Learned estimates of DFT results for possibly hypothetical materials (not first-principles results).

At the ML-r²SCAN level, Nb₃Ir on top of AlN(101̄0) shows an interfacial energy γ of 2.4 J/m^2. At the ML-r2SCAN+rVV10 level, a-Se₄₈As₄₁Ge₁₁ (remark: a learned potential made the glass) shows a tensile modulus of 17 GPa.